{"formula": "niobium metal (Nb)", "case": "dilute Co dopant", "xc": "ML-r²SCAN", "heat of solution from its element [eV]": 0.3}
{"formula": "W(110)/Sr₂TiO₄(001) stack", "xc": "ML-r2SCAN+rVV10", "remark": "this method failed a lab check", "work of separation [J/m²]": 1.4}
{"formula": "tetragonal Fe₂Co₂Si₃Sn₃O₁₆", "sg": "P4₃2₁2, no. 96", "xc": "ML-r2SCAN+U", "shear modulus [GPa]": 72}
{"formula": "monoclinic WZn₂O₄", "sg": "C2/c, no. 15", "case": "fluorine substitutional on oxygen (F_O), at the defect's most favorable μ limit", "xc": "ML-r2SCAN with HSE06 band edges", "remark": "further charges may be stable", "formation energy with Fermi level in mid gap [eV]": 0.9}